# Properties predicted by machine learning

With ML-r2SCAN, we obtain for CoRh3Al4 (P4/mmm) a volume dependence of the magnetic moment, ∂ln m/∂ln V of 2.91.